Machine-learning estimates, not calculations

| crystal | theory | remark | interfacial work of separation [J/m^2] |
|---|---|---|---|
| cubic SrTiO$_3$ (100)/TiO$_2$ (101) (P4$_2$/mnm) | estimated r²SCAN+rVV10 | - | 1.63 |
| Cmcm ZrSi(001) on P-3m1 PtSe2(0001) | estimated r²SCAN+rVV10 | - | 1.23 |
| Pnma ZrPtGe(100) on Cmcm LaRh(010) | estimated r²SCAN+rVV10 | - | 2.55 |
| Cmcm Al2TiO5(011) on P-3m1 Tm2O2S(0001) | estimated r²SCAN+rVV10 | - | 1.21 |
| β-TeO$_3$ (0001)/rhombohedral ZnPdF$_6$ (0001) | estimated r²SCAN+rVV10 | - | 1.6 |
| tetragonal Ta$_5$Si$_3$ (110)/cubic SrF$_2$ (110) | estimated r²SCAN+rVV10 | this method failed a lab check: work of separation | 1.02 |
| La (111) on a baddeleyite-type ZrO$_2$ (111) substrate | estimated r²SCAN+rVV10 | this method failed a lab check: a work of adhesion's change between two substrates | 1.6 |
| I4/mcm V5Si3(110) on R-3m SrNiF6(10-10) | estimated r²SCAN+rVV10 | this method failed a lab check: work of separation | 4.01 |